ML-DFT-r2SCAN gives BeIn2S4 (space group Fd-3m) an elastic shear modulus of 39.3 GPa.
ML-r²SCAN+rVV10 gives ML SnS₂/ZrC (100) an unrelaxed work of separation W_sep of 0.92 J/m².
ML-r²SCAN+rVV10 gives amorphous aluminum hafnium oxynitride (Hf/(Al+Hf) = 0.14, N/(N+O) = 0.5) (remark: a learned potential made the glass) a Young's modulus E of 189 GPa.
ML-r²SCAN+rVV10 gives a (100)-oriented orthorhombic Tl₂SeO surface (space group Fmmm) an E_vac − E_VBM of 4.89 eV.
ML-DFT-HSE06 predicts that hydrogen at an interstitial site (Hᵢ) in tetragonal AgCd₂GaSe₄ (space group I-42m) (remark: further charges may be stable) has a (+1/0) thermodynamic transition level above the valence band edge of 1.43 eV.
ML-r²SCAN+rVV10 gives L12 VIr₃ (110) on top of orthorhombic V₂MoO₈ (010) (remark: this method failed a lab check) a work of separation of 2.94 J/m².
ML-r²SCAN+rVV10 with HSE06 band edges predicts that ML WS₂/CuZn (110) (remark: this method failed a lab check) has a φBn of 0.56 eV.
ML-DFT-r2SCAN gives monoclinic NaBaBiSe₃ (space group C2/m) a predicted Eg of 1.76 eV.